Properties predicted by machine learning for known or invented materials

At the ML-DFT-r2SCAN level, YScCuPt (P4mm, #99) shows a reflectance at 550 nm of 46.2 %.
At the ML-DFT-r2SCAN level, Zr2CuGa3 (Cm) shows a position of the reflectivity dip of 508 nm.
At the ML-DFT-r2SCAN level, Ba₃PtAg₂ (P2/m, #10) shows a largest intraband plasma frequency of 3.22 eV.
At the ML-DFT-r2SCAN level, Ti₃MnCr₂Ga₃ (P6̄2m, #189) shows an ε2 at 633 nm of 28.2.
According to ML-DFT-HSE06, Ba₃Sr₂HgTe₆ (C2/m, #12) has a sub-bandgap reflectance of 0.189.
At the ML-DFT-r2SCAN level, YScZn3 (C2/m) shows an interband imaginary permittivity ε″ at 1.25 eV of 33.2.
According to ML-DFT-r2SCAN, SPd₂In₃ (Pmc2₁, #26) has a ρλ product along the best axis of 17.2 ×10⁻¹⁶ Ω m².
According to ML-r2SCAN+rVV10, Mn₃SnBi (Pnma, #62) has a width of the energy range where the principal components of Re ε differ in sign of 0.000 eV.